{"formula": "ZrO2 with a crystalline W3Ir overlayer", "xc": "ML-DFT-r2SCAN", "remark": "a learned potential made the glass", "work per unit area to separate the interface without relaxation [J m⁻²]": 3.3}